Surrogate-model predictions

Within ML-DFT-HSE06, a substitutional tin impurity paired with a vanadium interstitial in Si-I is found to have a binding energy of the complex ((Sn_Si-vanadium_i)^{0} formed from Sn_Si^{0} + vanadium_i^{0}, > 0 is attractive) of 0.12 eV.
Within ML-DFT-HSE06, the arsenic–titanium complex (As_O–Ti_Zr) in monoclinic ZrO2 in P21/c, No. 14 is found to have a binding energy of the complex ((As_O-Ti_Zr)^{-} formed from As_O^{-} + Ti_Zr^{0}, > 0 is attractive) of 0.7 eV.